Estimates, from a fitted model

For each compound: ML-estimated band gap [electron volts]; ML-estimated thermal conductivity κ [W/(m K)]; ML-estimated bulk modulus [GPa]; ML-estimated mean atomic volume [Å³]; ML-estimated nanoindentation hardness [GPa]
Ag2Nb3Nd2Na3O13 3.35 1.18 99 13.49 5.3
monoclinic AuCsBr4 (space group C2/c) 1.88 0.406 10.6 35.4 0.57
GaSb0.1As0.9 1.13 13.8 72 23.2 6.3
Cs2CCl1.5Br4.5 3.76 0.386 8.8 34.2 0.55
Y0.08Ga1.92O3 5.07 6.6 188 10.48 14.1
Ba2ZnAs1.5P0.5 1.05 1.01 40.8 30.2 2.88
TiTlTe0.34Se1.66 0.49 0.85 42.4 24.3 1.58
InTl2YS4 2.06 0.86 41.7 25.2 1.41
Li2EuSiS4 2.68 1.91 46.0 20.2 2.44
Li0.82Ag0.18GaSe2 2.56 2.00 41.3 23.0 2.67
AlH3Sb0.03N0.97Br3 4.91 1.06 9.9 20.9 0.85
La1.6Sm0.4Cu2BrO9 2.09 1.82 95 13.94 5.0
NaTe4 0.74 0.88 18.6 34.2 0.57
K3Na2GeAs3 1.18 1.02 23.0 28.4 2.11
rhombohedral Na2SrGeS3.8O0.2 (space group R3c) 3.73 1.13 34.5 22.8 2.00
Co1.91Sc1.09SbO6 2.41 5.3 182 10.95 9.1
Hg0.675Zn0.075In2.1Ag0.2S4 1.72 1.31 65 23.2 2.17
Ag2S4SiZn0.75Hg0.25 2.75 0.450 65 21.0 2.32
NaSnAsSe4 1.69 0.75 19.7 27.6 0.80
Na1.9Li0.1Se 2.51 2.69 26.9 24.8 0.82
CFNaO3Sr 6.38 1.99 55 14.34 2.80
Al4Cu2S7 2.80 2.60 82 18.53 3.97
FeEu2Ge2S6O 2.03 1.33 50 22.5 2.82
CuSe12Tl3V2 0.82 0.62 26.4 25.8 1.30